Machine-learning estimates, not calculations

compound	symmetry	case	theory	result
HfO2 (hafnia)	No. 29	substitutional I impurity at the O site complexed with Cr at an interstitial site (I_O–Cr_i)	ML-estimated HSE06	E_bind for (I_O-Cr_i)[3+] formed from I_O[+] + Cr_i[2+] (positive = bound) 0.03 eV
4H-SiC	P63mc	Cl on C's site next to In on C's site	estimated HSE06	E_bind for (Cl_C-In_C)[0] formed from Cl_C[+] + In_C[-] (positive = bound) 0.84 eV
alpha-gallium(III) nitride	-	substitutional P impurity at the N site complexed with a substitutional Si impurity at the N site (PN–SiN)	surrogate HSE06	E_bind for EF = Ev + Eg/2 (positive = bound) 0.27 eV